Estimates for ideal, clean interfaces

Fm-3m Pd(100) on P-3m1 MgO2H2(0001); surrogate r²SCAN+rVV10 (remark: this method failed a lab check: work of separation); W_sep: 0.6 J m-2
V2AlC(0001) (P63/mmc)/Cs2SnCl6(110) (Fm-3m) junction; surrogate r²SCAN+rVV10 (remark: this method failed a lab check: work of separation); W_sep: 1.55 J m-2
Ni2Ge(101) (Pnma)/MgPd(110) (Pm-3m) junction; surrogate r²SCAN+rVV10; W_sep: 2.5 J m-2
NbRh3(100) (Pm-3m)/ZnS(100) (F-43m) junction; surrogate r²SCAN+rVV10 (remark: this method failed a lab check: work of separation); W_sep: 2.71 J m-2